Estimated by a model fitted to DFT

crystal; theory; remark; work of separation [J/m²]
C2/m Sr2Ru3O10(10-1) on P4mm PbTiO3(100); ML-predicted r²SCAN+rVV10; this method failed a lab check: work of separation; 1.85
γ-Ni(100)/orthorhombic Bi2MoO6(120); ML-predicted r²SCAN+rVV10; this method failed a lab check: work of separation; 1.31